Estimated by a model fitted to DFT

monoclinic ZrO2, lithium substituting for zirconium next to a sodium atom occupying a zirconium site | ML-estimated HSE06 | binding energy at E_F = mid-gap: -1.28 eV